# Surrogate-model predictions

ML-r²SCAN with HSE06's shift run on amorphous Sb54Ag5Se41 (remark: a learned potential made the glass; this method failed a lab check) finished: predicted Tauc gap = 0.56 eV